Estimated by a model fitted to DFT

Calculations on P$\bar{3}$m1 HfTe$_{2}$(0001) on an Ibam Ba$_{2}$ZnSb$_{2}$(110) substrate with ML-estimated r²SCAN+rVV10 (remark: this method failed a lab check: work of separation) yield a work of separation W$_{sep}$ of 0.45 J/m².
With ML-estimated r²SCAN+rVV10, we obtain for Pnma PtSi(101) on Pm-3m YAg(110) a work of separation W$_{sep}$ of 2.85 J/m².